To the reader: each result here is what a machine-learned model estimates the named functional would give, not a calculation or measurement. Some random noise has been added.

The value we adopt for the ML-HSE06 complex binding energy (sum of the two neutral formation energies minus that of the neutral pair) of the Br-on-O substitution and interstitial Ru side by side in Sc2O3 (Ia-3) is about -0.7 eV.
ML-HSE06 predicts the pair binding energy (neutral charge states, negative if unbound) for a single Ru atom replacing Al paired with a single Mg atom replacing Al at nearest-neighbour distance in θ-Al2O3 to be about 0.85 eV.
Within the ML-HSE06 approximation, the binding energy for SnO (P4/nmm) containing the C_O substitutional defect and a vacancy on the O sublattice as nearest neighbours (remark: all defects neutral) takes the value 1.2 eV.
For the Li adatom and Ti at a site normally held by Mo side by side in monolayer MoS2, the pair stabilization energy (energy saved by combining two neutral defects into a neutral complex) expected from ML-HSE06 is about 2.2 eV.
Next is the Pt-on-Hf substitution directly beside Br at a site normally held by O in Hf0.5Zr0.5O2 in hafnia's polar orthorhombic form, with Hf and Zr in alternate (001) planes, where ML-HSE06 puts the neutral-pair binding energy at 5.4 eV.
The ML-HSE06 data give the binding energy (drop in energy from two distant neutral defects to one neutral pair) for the nearest-neighbour pair of the Co interstitial and an extra Co atom between lattice sites in Y2O3 (Ia-3) as 1.42 eV.
What does ML-HSE06 give for the pair dissociation energy (energy needed to split the neutral pair into isolated neutral defects) of the Ag interstitial as a nearest neighbour of a single vanadium interstitial in bixbyite Y2O3? about 0.6 eV.
